# Approximate values from a learned model for real and hypothetical materials (not simulated directly)

With ML-r2SCAN with HSE06 band edges, we obtain for AlSb(001) covered by Nb<sub>3</sub>Au<sub>2</sub> (remark: this method failed a lab check) an n-type Schottky barrier of 1.00 eV. With ML-r2SCAN with HSE06 band edges, we obtain for CdS(0001) covered by TiB (remark: this method failed a lab check) an n-type Schottky barrier of -0.26 eV.